# Estimates from a network trained on simulations for possibly hypothetical materials

Formula, Space group, Method, Debye temperature from the first moment of the phonon density of states [K]
Rh2MnZnO6, No. 146, ML-r2SCAN+U, 734
Sr3ZnPtO6, C2/c, ML-r2SCAN meta-GGA, 549